Machine-learning estimates, not calculations

| crystal | functional | remark | ideal work of separation (W_sep) [J m⁻²] |
|---|---|---|---|
| film of Ti2GaN(0001) on GdSb(100) | surrogate r2SCAN+rVV10 | - | 2.8 |
| film of Zr3O(0001) on Bi4Se3(0001) | surrogate r2SCAN+rVV10 | - | 2.9 |
| I-42m Cu2ZnGeS4(001) on Fm-3m HoN(100) | surrogate r2SCAN+rVV10 | - | 1 |
| film of CaS(100) on CaSe(100) | surrogate r2SCAN+rVV10 | - | 1.2 |
| R-3m RbTbSe2(10-11) on R-3m RbSmSe2(10-11) | surrogate r2SCAN+rVV10 | - | 0.7 |
| P63mc CdBr2(0001) [4H polytype] on R-3 MgPSe3(0001) | surrogate r2SCAN+rVV10 | - | 0.2 |
| film of NbTe2(10-1) on MgAg(100) | surrogate r2SCAN+rVV10 | - | 0.9 |
| film of FeSe2(001) on CaZnF4(101) | surrogate r2SCAN+rVV10 | - | 0.7 |
| Fm-3m Ag(100) on Fm-3m NdSb(100) | surrogate r2SCAN+rVV10 | - | 1.3 |
| film of Sn(100) on Zn2SnO4(001) [spinel (100)] | surrogate r2SCAN+rVV10 | this method failed a lab check: work of separation | 1.4 |
| film of Ir(111) on LiRhO2(0001) | surrogate r2SCAN+rVV10 | this method failed a lab check: work of separation | 1 |
| film of cubic TaN(100) on InN(10-10) | surrogate r2SCAN+rVV10 | this method failed a lab check: work of separation | 2.3 |
| film of RbAu(110) on Sr2NBr(10-14) | surrogate r2SCAN+rVV10 | - | 0.5 |
| F-43m ZrCoBi(110) on I4/mmm Ca4P2O(001) | surrogate r2SCAN+rVV10 | - | 1.1 |
| film of YRh2(111) on Ru(0001) | surrogate r2SCAN+rVV10 | - | 3.9 |
| film of CuAlSe2(110) on RbHgF3(110) | surrogate r2SCAN+rVV10 | - | 1.4 |